Mg3Cu4P4 (Immm) by ML-DFT-PBEsol -> G-modulus 45.4 GPa
Ba7RhAu3 (Cm), (31-3) surface by ML-DFT (r2SCAN) -> surface formation energy 0.35 J/m²
β-Al₁.₂₅In₀.₂₅Ga₀.₅O₃/β-Ga₁.₇₅Al₀.₂₅O₃ heterojunction (substrate: β-Al₀.₅In₀.₂₅Ga₁.₂₅O₃(010)) by an ML model of a dielectric-dependent hybrid + spin-orbit coupling (remark: this method failed a lab check) -> VBM of the first layer relative to the second layer -0.19 eV
amorphous Hf73Al17Zr10 oxide by ML-r²SCAN+rVV10 (remark: a learned potential made the glass) -> formation energy relative to the pure elements -3.65 eV/atom
Sc₂W₃C₅ (R3̄m) by ML-DFT (r2SCAN) -> bare plasma frequency ωpl 3.37 eV
KTl3Si4H4O8 (Pnna) by ML-hybrid DFT (HSE06) -> estimated energy gap 4.12 eV
Zn(101̄0) contact to ML PbI₂ by ML-r²SCAN+rVV10 with HSE06 band edges (remark: this method failed a lab check) -> Schottky barrier to the conduction band 0.01 eV
BaBiWO₆ (P3̄1c) by ML-DFT (r2SCAN) -> conduction-band effective mass 1.28 mₑ
NaNb₀.₇₅Ta₀.₂₅O₃/Sr₀.₅Ba₀.₅TiO₃ heterojunction (substrate: BiScO₃(001)) by an ML model of a dielectric-dependent hybrid + spin-orbit coupling (remark: this method failed a lab check) -> VBM of the first layer relative to the second layer -0.14 eV
SrHf₀.₇₅Zr₀.₂₅O₃/PbZrO₃ heterojunction (substrate: PrInO₃(001)) by an ML model of a dielectric-dependent hybrid + spin-orbit coupling (remark: this method failed a lab check) -> VBM of the first layer relative to the second layer -1.28 eV
KAg₃ZrS₄ (C2/m) by ML-r²SCAN+rVV10 -> G-modulus 12.4 GPa
amorphous Ge31In19Si8Se42 by ML-r²SCAN+rVV10 (remark: a learned potential made the glass) -> formation energy relative to the pure elements -0.22 eV/atom